| Compound | Symmetry | Method | Predicted min. direct gap (incl. SOC) [eV] |
|---|---|---|---|
| Li4Se2Br3Cl9 | P-31m | ML-DFT-HSE06 | 3.00 |